At the ML-r2SCAN level, the (100) surface of Mg2SiLuTaO8 (C2) shows an ionization potential of 6.41 eV. According to ML-r²SCAN with hybrid band edges, after melting in r²SCAN, the GaN–ZnS interface (remark: this method failed a lab check) has a conduction-edge offset (ZnS relative to GaN) of 1.08 eV. At the ML-r²SCAN+rVV10 level, amorphous (Ga2O3)0.25(ZnO)0.425(GeO2)0.325 (remark: a learned potential made the glass) shows a Young's modulus of elasticity of 90 GPa. At the ML-r2SCAN level, Sn/Ir site exchange in Sn3Ir (No. 194) (charge: 0) shows a ΔE for site exchange of a nearby atom pair of 2.40 eV. At the ML-r2SCAN level, Co3In3P2O2F20 (P1) shows an ε∞ (r2SCAN) of 2.41. At the ML-HSE06 level, the (11-20) facet of LiPO3NH3 (No. 146) (from the bulk band edges) shows an ionization potential of 8.02 eV. According to ML-r2SCAN, amorphous Si0.76Mg0.24O0.898N0.574 (remark: a learned potential made the glass) has an εs of 7.34. According to ML-PBEsol, the (01-13) facet of Pb3MnTi3Zr6N6 (No. 143) has a γ_surf of 1.54 J/m^2. At the ML-HSE06+SOC level, GaAsSb (Sb fraction 0.8125)/Al0.1875Ga0.8125As0.5625Sb0.4375, coherently strained to (110)-oriented In0.3125Al0.6875As (remark: this method failed a lab check) shows a band offset VBM(GaAs0.1875Sb0.8125) − VBM(Al0.1875Ga0.8125As0.5625Sb0.4375) of 0.49 eV. According to ML-r2SCAN, Al/Si site exchange in Al3CdSiN5 (No. 4) (charge: 0) has a ΔE for site exchange of a nearby atom pair of 0.35 eV. At the ML-r2SCAN level, YSiAgSe2O10 (Pm) shows a static k value of 8.7. According to ML-r2SCAN, the (010) facet of CuSO4 (No. 44) has an ionization potential of 8.09 eV. At the ML-r²SCAN+U level, a neutral vacant O site (Va(O)) in CoSbAsO6 (No. 163) (μ_O at the O-rich limit) shows a formation enthalpy of 3.73 eV. According to ML-r2SCAN, BiInSb2O4F4 (No. 62) has an ε∞ (r2SCAN) of 3.83. At the ML-r2SCAN level, Ga3ScO6 (No. 33) shows an E_form of -2.52 eV atom⁻¹. At the ML model of a learned potential level, amorphous Y0.96Ti0.04O1.222N0.199 shows a mass density of 4.79 g/cm³.